# Estimates from a network trained on simulations for known or invented materials (not simulated directly)

Q: What does ML-r²SCAN give for Cs2RbNa6Tl3F18 in P21 (at 300 K)?
A: The isotopically pure κph is 0.68 W m⁻¹ K⁻¹.

Task: estimate the ML-r²SCAN result for SrBaCoSb2 in C2/m (at 300 K).
Answer: isotopically pure κph 1.56 W m⁻¹ K⁻¹

Task: estimate the ML-r²SCAN+rVV10 result for Cs3InP2 in P-1 (temperature: 300).
Answer: isotropic average of the lattice thermal conductivity tensor at room temperature without isotopic disorder (phonon Boltzmann equation, r2SCAN meta-GGA) 0.40 W m⁻¹ K⁻¹

Q: What does ML-r²SCAN give for BeSiAsP in Cc (temperature: 300)?
A: The isotropic average of the lattice thermal conductivity tensor at room temperature without isotopic disorder (phonon Boltzmann equation, r2SCAN meta-GGA) is 86 W m⁻¹ K⁻¹.